Estimated by a model fitted to DFT

[ML-estimated HSE06] germanium, complex of an extra, interstitial Be atom and a N_i interstitial: complex binding energy, Be_i(+1) + N_i(0) → Be_i–N_i(+1) = 2.06 eV
[ML-HSE06] 4H-SiC [P63mc], complex of Si on the C sublattice and the Y_Si substitutional defect at nearest-neighbour separation: binding energy (positive if they attract) (Si_C(+1) + Y_Si(+1) + h⁺ → Si_C–Y_Si(+3)) = 2.5 eV
[ML-predicted HSE06] monoclinic HfO2 [P21/c], O interstitial and Ag at a site normally held by Hf on neighbouring sites: fixed-charge binding energy (q = 0) = 1.4 eV
[estimated HSE06] theta-Al2O3 [C2/m], Li interstitial with an interstitial N atom as its nearest neighbour: binding energy (positive if they attract) (Li_i(+1) + N_i(-1) → Li_i–N_i(0)) = 1.12 eV
[ML-HSE06] c-Si, Si interstitial in the first coordination shell of the Co interstitial: fixed-charge binding energy (q = +1) = 1.04 eV
[ML-HSE06] zinc-blende ZnSe, Ti on the Zn sublattice with the Zr_Zn substitutional defect as its nearest neighbour: stabilization energy of the pair in Ti_Zn(0) + Zr_Zn(+2) → Ti_Zn–Zr_Zn(+2) = 0.26 eV
[surrogate HSE06] wurtzite AlN, extra H atom between lattice sites as a nearest neighbour of the N_i defect: binding energy, neutral complex from neutral partners = 3.86 eV
[surrogate HSE06] α-SnO [P4/nmm], Sn vacancy beside Ta replacing a Sn atom: reaction energy gain for Ta_Sn(+1) + v_Sn(-2) → Ta_Sn–v_Sn(-1) = 0.69 eV
[ML-estimated HSE06] wurtzite GaN, Be-on-Ga substitution in the first coordination shell of one Sr atom in place of a host Ga atom: E_B (neutral) = 1.27 eV
[surrogate HSE06] α-quartz SiO2, Ga on O's site next to Hf on Si's site: Fermi-level-dependent binding energy at the conduction band's bottom = 0.29 eV
[ML-estimated HSE06] cubic Y2O3 [Ia-3], Li on Y's site next to Ti on Y's site: binding energy (positive if they attract) (between neutral defects) = 3.33 eV
[ML-estimated HSE06] zinc-blende SiGe [F-43m], Ba on Ge's site next to S on Si's site, an ordered alloy: binding energy of the complex formed via Ba_Ge(-1) + S_Si(0) → Ba_Ge–S_Si(-1) = 1.86 eV
[estimated HSE06] HfZrO4 [Pc], first-neighbour pair formed by Si occupying one Hf site and one O atom in place of a host Zr atom, an ordered alloy: charge-conserving binding energy for O_Zr(-2) + Si_Hf(0) → O_Zr–Si_Hf(-2) = 0.9 eV
[ML-HSE06] tetragonal rutile SnO2, complex of an extra Be atom between lattice sites and Co at an interstitial site at nearest-neighbour separation: complex binding energy, Be_i(+2) + Co_i(+1) → Be_i–Co_i(+3) = -0.58 eV
[ML-estimated HSE06] anatase TiO2 [I41/amd], Y in place of one Ti atom next to interstitial Cr: neutral complex dissociation energy = 2.84 eV
[estimated HSE06] 2H-MoS2 [P63/mmc], Lu at a site normally held by Mo and a single K interstitial side by side: neutral complex dissociation energy = 1.85 eV
[ML-estimated HSE06] crystalline InGaZnO4, with Ga and Zn ordered in rows, 1NN complex of the La-on-In substitution with Sc substituting for Zn: binding energy (positive if they attract) (Fermi level at the conduction band's bottom) = 0.09 eV
[ML-HSE06] CaF2 [Fm-3m], substitutional Hf on the Ca site directly beside a single Hf atom replacing Ca: E_B (neutral) = 0.63 eV
[surrogate HSE06 hybrid DFT] cuprite cuprous oxide, pair made of vanadium at an interstitial site and Na at the Cu position: complex binding energy for Na(Cu)× + vanadiumᵢ•• -> (Na(Cu)-vanadiumᵢ)•• (positive if bound) = 0.26 eV
[ML-HSE06] quartz-type GeO2, Al-on-Ge substitution as a nearest neighbour of a single Te atom replacing O: complex binding energy for total charge +3 = 3.58 eV
[ML-predicted HSE06] rhombohedral LaAlO3, Mn_Al-P_O pair: E_B (neutral) = 1.11 eV
[ML-predicted HSE06] diamond, interstitial F next to a H_i interstitial: binding energy of the complex formed via F_i(-1) + H_i(0) → F_i–H_i(-1) = 0.51 eV
[ML-predicted HSE06] BN [F-43m], F at a site normally held by N as a nearest neighbour of the Si_B substitutional defect: binding energy (positive if they attract) (F_N(-2) + Si_B(+1) → F_N–Si_B(-1)) = 3.95 eV
[ML-estimated HSE06] ZnTe [F-43m], La_Zn-N_Te pair: binding energy (positive if they attract) (Fermi level at mid-gap) = 0.85 eV